Estimates, from a fitted model

Table. ML-estimated formation energy [eV per atom].
TbGaO3 | -3.12
K2RbBaO6 | -1.49
In3Pt2 | -0.56
Cs2PbBr6 | -1.37
TiAlB | -0.73
EuOF (P4/nmm) | -3.81
K3WN3 | -0.54
HoNiOs2 | -0.26
CeMnO3 | -2.99
In2WO6 (P4_2/mnm) | -2.04
BiLuO3 | -2.52
Ca(AsF6)F | -2.92
CaH4SeO6 | -1.48
As4MoZn3 | -0.24
Y3NdB2 | -0.34
Zn2Gd3Sb3Se14 | -0.95
SrLi5 | -0.01
K2LuNaCl6 | -2.42
GeO3 | -1.12
KDy3Te5 | -1.58
EuFCl | -3.52
ZnSiF6 | -3.20
Yb3In4Ge2Bi5Se14 | -0.81
MnTl | 0.12